Compound & Functional & Remark & Predicted E_g (Tauc) [eV] \\
\hline
melt-quenched amorphous AlSiLaOxNy (Al:Si:La = 48:44:8, O:N = 47:53) & ML-r2SCAN with HSE06's shift & a learned potential made the glass; this method failed a lab check & 4.86 \\
amorphous La46Al38Ge16 oxide & ML-r2SCAN with HSE06's shift & a learned potential made the glass; this method failed a lab check & 5.55 \\
amorphous Ge58In12Se30 & ML-r2SCAN with HSE06's shift & a learned potential made the glass; this method failed a lab check & 0.43 \\
melt-quenched amorphous Lu0.77Ba0.23O1.385 & ML-r2SCAN with HSE06's shift & a learned potential made the glass; this method failed a lab check & 4.70 \\